Surrogate-model predictions

{"compound": "Pm-3m SrTl(110)/I41/a zirconium germanate (001) interface", "method": "ML-predicted r²SCAN+rVV10", "remark": "this method failed a lab check: work of separation", "work of separation (WoS) [J m⁻²]": 0.9}
{"compound": "Im-3m lithium(100)/C2/c bismuth vanadate (010) interface", "method": "ML-predicted r²SCAN+rVV10", "remark": "this method failed a lab check: work of separation", "work of separation (WoS) [J m⁻²]": 2.1}
{"compound": "niobium(110)/Ta-terminated ditantalum nitride (10−11)", "method": "ML-predicted r²SCAN+rVV10", "remark": "this method has passed no lab check, and failed one on pairs that react", "interfacial cleavage energy [J m⁻²]": 4.5}
{"compound": "copper(001)/dinickel silicide (100)", "method": "ML-predicted r²SCAN+rVV10", "remark": "this method has passed no lab check, and failed one on pairs that react", "interfacial cleavage energy [J m⁻²]": 3.2}
{"compound": "rhodium(111)/anatase-type titanium dioxide (101)", "method": "ML-predicted r²SCAN+rVV10", "remark": "this method failed a lab check: a work of adhesion's change between two substrates", "interfacial cleavage energy [J m⁻²]": 1.2}
{"compound": "Im-3m Ir3Ge7(110) on Cmcm CaPtO3(110)", "method": "ML-predicted r²SCAN+rVV10", "remark": "this method failed a lab check: work of separation", "work of separation (WoS) [J m⁻²]": 2.7}
{"compound": "P42/mnm TiO2(110) on I-42m Ag2ZnSnS4(103)", "method": "ML-predicted r²SCAN+rVV10", "work of separation (WoS) [J m⁻²]": 0.4}
{"compound": "P4132 Ta3Al2C(100)/I4/m Nb5Se4(100) interface", "method": "ML-predicted r²SCAN+rVV10", "work of separation (WoS) [J m⁻²]": 1.7}
{"compound": "Im-3m sodium(110)/I4/mmm barium orthoplumbate (110) interface", "method": "ML-predicted r²SCAN+rVV10", "remark": "this method failed a lab check: work of separation", "work of separation (WoS) [J m⁻²]": 1.5}
{"compound": "P-3m1 hafnium ditelluride (0001)/Pm-3m TiRu(111) interface", "method": "ML-predicted r²SCAN+rVV10", "work of separation (WoS) [J m⁻²]": 1.7}
{"compound": "P63/mmc zirconium(10-11)/I4/mcm titanium diantimonide (110) interface", "method": "ML-predicted r²SCAN+rVV10", "work of separation (WoS) [J m⁻²]": 3.4}
{"compound": "Im-3m Nb(111) on P-3m1 TiSe2(0001)", "method": "ML-predicted r²SCAN+rVV10", "work of separation (WoS) [J m⁻²]": 2.3}
{"compound": "I4/mcm copper dialuminide (110)/Fm-3m strontium chloride (111) interface", "method": "ML-predicted r²SCAN+rVV10", "remark": "this method failed a lab check: work of separation", "work of separation (WoS) [J m⁻²]": 0.4}
{"compound": "P4/mbm Ta3B2(100) on Cmcm TaB(010)", "method": "ML-predicted r²SCAN+rVV10", "work of separation (WoS) [J m⁻²]": 6.6}
{"compound": "Pnma NiGe(001) on Pm-3m TbMg(110)", "method": "ML-predicted r²SCAN+rVV10", "work of separation (WoS) [J m⁻²]": 2.5}
{"compound": "Pca21 HfO2(100) on P213 RuGe(100)", "method": "ML-predicted r²SCAN+rVV10", "work of separation (WoS) [J m⁻²]": 1.4}
{"compound": "P6422 tantalum disilicide (10-10)/Pm-3m LaCd(110) interface", "method": "ML-predicted r²SCAN+rVV10", "work of separation (WoS) [J m⁻²]": 2.8}
{"compound": "R-3m strontium cyanamide (01-12)/R-3m RbLuS2(0001) interface", "method": "ML-predicted r²SCAN+rVV10", "work of separation (WoS) [J m⁻²]": 0.2}
{"compound": "Pna21 zinc germanium nitride (010)/Pmc21 AlInN2(010) [wurtzite (10-10)] interface", "method": "ML-predicted r²SCAN+rVV10", "work of separation (WoS) [J m⁻²]": 2.2}
{"compound": "Fm-3m thorium mononitride (100)/I4/mmm titanium trialuminide (112) interface", "method": "ML-predicted r²SCAN+rVV10", "work of separation (WoS) [J m⁻²]": 2.3}
{"compound": "P63/mmc indium monoselenide (0001)/Pnma SrGd2O4(001) interface", "method": "ML-predicted r²SCAN+rVV10", "work of separation (WoS) [J m⁻²]": 0.3}
{"compound": "I41md tantalum phosphide (101)/P-6m2 zirconium monotelluride (10-10) interface", "method": "ML-predicted r²SCAN+rVV10", "work of separation (WoS) [J m⁻²]": 0.7}
{"compound": "Cmcm scandium digermanide (001)/Fm-3m aluminum(100) interface", "method": "ML-predicted r²SCAN+rVV10", "work of separation (WoS) [J m⁻²]": 1.9}
{"compound": "Pnma gadolinium scandate (100)/Cmc21 Bi2GeO5(100) interface", "method": "ML-predicted r²SCAN+rVV10", "work of separation (WoS) [J m⁻²]": 2.1}